formula  method  remark  estimated Tauc bandgap E_g [eV]
amorphous Y41Si34B25 oxide  ML-r2SCAN with HSE06's shift  a learned potential made the glass; this method failed a lab check  6.39